Within ML-r2SCAN+rVV10, K2CaTb2ZnSe6 (No. 160) (temp. 300 K) is found to have a monoisotopic lattice thermal conductivity of 2.44 W m-1 K-1. amorphous W60Al30S10 oxide was studied in ML-r²SCAN (remark: a learned potential made the glass), where its static relative permittivity equals 7.37. Within ML-r²SCAN, Pt2RhGe4 (R-3m) is found to have a predicted electronic band gap of 0.00 eV. Within an ML model of the study of a defect (r2SCAN, against HSE06's band edges, with one trapped carrier's self-interaction removed), Zn_Tm in BaTm2O4 (No. 63) (remark: further charges may be stable) is found to have a ΔHf of the defect at EF = E_VBM + Eg/2 in its most favorable growth limit of 0.63 eV. Sc3PtAl3Ge2 (No. 189) was studied in ML-r²SCAN, where its formation energy equals -0.94 eV per atom. The (100) facet of CaLa2Ru (No. 11) was studied in ML-r2SCAN+rVV10, where its E_vac − EF equals 2.68 eV. Al0.8125Ga0.1875As/In0.25Al0.75As0.25P0.75 on InP(110) was studied in ML-HSE06+SOC (remark: this method failed a lab check), where its conduction-band offset (second layer minus the first layer) equals -0.17 eV. Si0.86Ta0.14OxNy glass (N/(N+O) = 0.08) was studied in ML-r²SCAN (remark: a learned potential made the glass), where its energy of formation per atom equals -2.72 eV per atom. Within ML-r²SCAN, Pd2HfGa (No. 59) is found to have a shear modulus μ of 35.6 GPa. Within ML-r²SCAN, the (02-21) facet of KLi3S2 (No. 164) is found to have a surface energy per unit area of 0.40 J m⁻². crystalline Ti3Ir/amorphous Al2O3 was studied in ML-r²SCAN (remark: a learned potential made the glass; this method failed a lab check), where its effective metal work function equals 3.89 eV. Within ML-r2SCAN+D3, amorphous As29Se16S55 (at.%) (remark: a learned potential made the glass) is found to have an energy of formation per atom of 0.00 eV per atom. Within ML-r2SCAN+rVV10, amorphous Ta7Sb58Te22S13 (at.%) (remark: a learned potential made the glass) is found to have a mass density of 5.91 g/cm³. Within ML-r2SCAN+rVV10, Ta (110) on top of Ga2O3 (01−12) (corundum structure) (remark: this method failed a lab check) is found to have an interface separation energy of 2.98 J m⁻². Within ML-r²SCAN, the MgRh/SiGe (001) contact is found to have an interface energy E_int of -0.54 J m⁻². Within ML-r²SCAN, YTa2Mn6P6 (No. 31) is found to have a plasma frequency of 1.31 eV. Within ML-r2SCAN with HSE06's shift, amorphous Al40Mn31Ga29 oxide (remark: a learned potential made the glass; this method failed a lab check) is found to have a predicted Tauc optical gap of 3.76 eV. ScAl3C3 (No. 194) was studied in ML-r²SCAN, where its ε∞ equals 10.3. Within ML-r2SCAN+rVV10, cubic CdS (110) deposited on RbLaSe2 (0001) (remark: this method failed a lab check) is found to have a work of separation per unit area of 0.21 J m⁻². The (001) facet of C10H12Br10O8 (No. 2) (from the bulk band edges) was studied in ML-r2SCAN+rVV10, where its E_vac − E_VBM equals 6.18 eV. Ti2Pd8As (Immm) was studied in ML-LDA, where its compression modulus equals 205 GPa. ScAl3N4 (No. 6) was studied in ML-r2SCAN+rVV10, where its shear modulus μ equals 92 GPa. Within ML-r²SCAN, Ru2RhAg (No. 123) is found to have a compression modulus of 226 GPa. Within ML-r2SCAN+rVV10, amorphous HfO2–TiO2–Al2O3–Sc2O3 (72.1 mol% HfO2, 18.6 mol% TiO2, 5.5 mol% Al2O3, 3.8 mol% Sc2O3) (remark: a learned potential made the glass) is found to have a ΔE_form of -3.63 eV per atom. Within ML-r2SCANh, Be2Ga6O11 (No. 31) is found to have a formation energy of -2.27 eV per atom. Ra on Sc's site in RaSc2Si3O10 (P21/m) was studied in ML-HSE06 (remark: further charges may be stable), where its (0/−) level relative to the valence band maximum equals 0.91 eV. Within ML-r2SCAN+rVV10, KZn4Sb2As8 (No. 42) is found to have a shear modulus μ of 19.2 GPa. Within ML-DD-RSH-CAM with spin-orbit coupling, Ca5CdS6 (No. 12) is found to have a predicted electronic band gap of 4.08 eV. Within ML-r2SCAN+rVV10, C12H10Br3N2Sb (No. 2) is found to have an effective mass of a hole (m*h) of 4.5 mₑ. Within ML-HSE06, CaSb2Te4 (R3m) is found to have a predicted electronic band gap of 0.78 eV. Cd3Zn/amorphous Al2O3 was studied in ML-r²SCAN (remark: a learned potential made the glass; this method failed a lab check), where its effective metal work function equals 3.81 eV. Within ML-r2SCAN with HSE06 band edges, Rh_Ti in Sr3Ti2O7 (No. 139) (optimal growth conditions for forming the defect) (remark: further charges may be stable) is found to have a midgap formation energy of -0.12 eV.